interface of Sn₀.₀₉₃₇₅Si₀.₉₀₆₂₅ with GaAs on Si₀.₇₅Ge₀.₂₅(110) / ML-HSE06 + SOC (remark: this method failed a lab check) / conduction-band offset (GaAs minus Si₀.₉₀₆₂₅Sn₀.₀₉₃₇₅): 0.43 eV
interface of Ga₀.₅₆₂₅Al₀.₄₃₇₅As with Al₀.₈₁₂₅In₀.₁₈₇₅As on InP(001) / ML-HSE06 + SOC (remark: this method failed a lab check) / conduction-band offset (In₀.₁₈₇₅Al₀.₈₁₂₅As minus Al₀.₄₃₇₅Ga₀.₅₆₂₅As): 0.11 eV
interface of AlSb₀.₃₁₂₅As₀.₆₈₇₅ with In₀.₀₆₂₅Ga₀.₉₃₇₅As₀.₄₃₇₅Sb₀.₅₆₂₅ on InP(110) / ML-HSE06 + SOC (remark: this method failed a lab check) / conduction-band offset (In₀.₀₆₂₅Ga₀.₉₃₇₅As₀.₄₃₇₅Sb₀.₅₆₂₅ minus AlAs₀.₆₈₇₅Sb₀.₃₁₂₅): -0.32 eV
interface of In₀.₅Al₀.₅As₀.₉₃₇₅Sb₀.₀₆₂₅ with InAs on GaAs(001) / ML-HSE06 + SOC (remark: this method failed a lab check) / conduction-band offset (InAs minus In₀.₅Al₀.₅As₀.₉₃₇₅Sb₀.₀₆₂₅): -0.69 eV
interface of ZnSe with Zn₀.₁₂₅Cd₀.₂₅Mg₀.₆₂₅S on InP(001) / ML-HSE06 + SOC (remark: this method failed a lab check) / conduction-band offset (Zn₀.₁₂₅Cd₀.₂₅Mg₀.₆₂₅S minus ZnSe): 0.22 eV
interface of Ga₀.₂₅Al₀.₇₅N with GaAs on ZnO(0001) / ML-HSE06 + SOC (remark: this method failed a lab check) / conduction-band offset (GaAs minus Al₀.₇₅Ga₀.₂₅N): -0.90 eV
InAs0.875P0.125/In0.1875Al0.8125Sb on InP(001) / ML-HSE06 + SOC (remark: this method failed a lab check) / conduction-band offset (In₀.₁₈₇₅Al₀.₈₁₂₅Sb minus InAs₀.₈₇₅P₀.₁₂₅): 0.96 eV
interface of GaSb₀.₅As₀.₅ with GaSb₀.₄₃₇₅As₀.₅₆₂₅ on InP(001) / ML-HSE06 + SOC (remark: this method failed a lab check) / conduction-band offset (GaAs₀.₅₆₂₅Sb₀.₄₃₇₅ minus GaAs₀.₅Sb₀.₅): -0.05 eV
interface of Ga₀.₆₂₅In₀.₃₇₅As with AlP on InSb(001) / ML-HSE06 + SOC (remark: this method failed a lab check) / conduction-band offset (AlP minus In₀.₃₇₅Ga₀.₆₂₅As): 0.44 eV
interface of In₀.₁₈₇₅Al₀.₈₁₂₅As₀.₈₁₂₅P₀.₁₈₇₅ with Al₀.₆₈₇₅In₀.₃₁₂₅As on Zn₀.₆₂₅Cd₀.₃₇₅Se(001) / ML-HSE06 + SOC (remark: this method failed a lab check) / conduction-band offset (In₀.₃₁₂₅Al₀.₆₈₇₅As minus In₀.₁₈₇₅Al₀.₈₁₂₅As₀.₈₁₂₅P₀.₁₈₇₅): 0.16 eV
In0.25Ga0.75As0.125Sb0.875/GaAs on GaAs(001) / ML-HSE06 + SOC (remark: this method failed a lab check) / conduction-band offset (GaAs minus In₀.₂₅Ga₀.₇₅As₀.₁₂₅Sb₀.₈₇₅): -0.01 eV
interface of AlAs with In₀.₉₃₇₅Ga₀.₀₆₂₅As₀.₆₂₅P₀.₃₇₅ on ZnSe(001) / ML-HSE06 + SOC (remark: this method failed a lab check) / conduction-band offset (In₀.₉₃₇₅Ga₀.₀₆₂₅As₀.₆₂₅P₀.₃₇₅ minus AlAs): -0.57 eV
interface of Mg₀.₈₇₅Hg₀.₁₂₅S with AlP on GaAs(001) / ML-HSE06 + SOC (remark: this method failed a lab check) / conduction-band offset (AlP minus Hg₀.₁₂₅Mg₀.₈₇₅S): -0.17 eV
In0.625Al0.375As0.875P0.125/InAs on GaAs(001) / ML-HSE06 + SOC (remark: this method failed a lab check) / conduction-band offset (InAs minus In₀.₆₂₅Al₀.₃₇₅As₀.₈₇₅P₀.₁₂₅): -0.60 eV
interface of Al₀.₀₆₂₅In₀.₉₃₇₅As with In₀.₁₂₅Al₀.₅₆₂₅Ga₀.₃₁₂₅Sb on In₀.₁₂₅Al₀.₈₇₅Sb(110) / ML-HSE06 + SOC (remark: this method failed a lab check) / conduction-band offset (In₀.₁₂₅Al₀.₅₆₂₅Ga₀.₃₁₂₅Sb minus In₀.₉₃₇₅Al₀.₀₆₂₅As): 1.41 eV
Si0.8125Ge0.1875/Si0.875Ge0.125 on Si0.25Ge0.75(001) / ML-HSE06 + SOC (remark: this method failed a lab check) / conduction-band offset (Si₀.₈₇₅Ge₀.₁₂₅ minus Si₀.₈₁₂₅Ge₀.₁₈₇₅): -0.05 eV
interface of In₀.₁₈₇₅Al₀.₈₁₂₅As₀.₀₆₂₅P₀.₉₃₇₅ with In₀.₁₈₇₅Al₀.₁₈₇₅Ga₀.₆₂₅As on InP(001) / ML-HSE06 + SOC (remark: this method failed a lab check) / conduction-band offset (In₀.₁₈₇₅Al₀.₁₈₇₅Ga₀.₆₂₅As minus In₀.₁₈₇₅Al₀.₈₁₂₅As₀.₀₆₂₅P₀.₉₃₇₅): -0.11 eV
In0.125Ga0.875As0.6875P0.3125/AlAs0.625Sb0.375 on ZnTe(001) / ML-HSE06 + SOC (remark: this method failed a lab check) / conduction-band offset (AlAs₀.₆₂₅Sb₀.₃₇₅ minus In₀.₁₂₅Ga₀.₈₇₅As₀.₆₈₇₅P₀.₃₁₂₅): 0.65 eV
MgS0.9375Se0.0625/Sn on GaAs(110) / ML-HSE06 + SOC (remark: this method failed a lab check) / conduction-band offset (Sn minus MgS₀.₉₃₇₅Se₀.₀₆₂₅): -0.62 eV
Al0.125Ga0.875As/Zn0.0625Mg0.9375Se on InP(001) / ML-HSE06 + SOC (remark: this method failed a lab check) / conduction-band offset (Zn₀.₀₆₂₅Mg₀.₉₃₇₅Se minus Al₀.₁₂₅Ga₀.₈₇₅As): 0.59 eV
interface of Al₀.₈₁₂₅In₀.₁₈₇₅N with Ga₀.₇₅In₀.₂₅N on GaN(0001) / ML-HSE06 + SOC (remark: this method failed a lab check) / conduction-band offset (In₀.₂₅Ga₀.₇₅N minus In₀.₁₈₇₅Al₀.₈₁₂₅N): -0.98 eV
interface of GaSb₀.₆₂₅As₀.₃₇₅ with InP₀.₅₆₂₅As₀.₄₃₇₅ on Si₀.₂₅Ge₀.₇₅(001) / ML-HSE06 + SOC (remark: this method failed a lab check) / conduction-band offset (InAs₀.₄₃₇₅P₀.₅₆₂₅ minus GaAs₀.₃₇₅Sb₀.₆₂₅): -0.50 eV
interface of CdSe₀.₅S₀.₅ with In₀.₃₁₂₅Ga₀.₆₈₇₅As₀.₃₁₂₅Sb₀.₆₈₇₅ on CdSe(001) / ML-HSE06 + SOC (remark: this method failed a lab check) / conduction-band offset (In₀.₃₁₂₅Ga₀.₆₈₇₅As₀.₃₁₂₅Sb₀.₆₈₇₅ minus CdS₀.₅Se₀.₅): 0.20 eV
interface of Mg₀.₈₇₅Cd₀.₁₂₅Se with GaSb₀.₈₇₅As₀.₁₂₅ on GaSb(001) / ML-HSE06 + SOC (remark: this method failed a lab check) / conduction-band offset (GaAs₀.₁₂₅Sb₀.₈₇₅ minus Cd₀.₁₂₅Mg₀.₈₇₅Se): -0.32 eV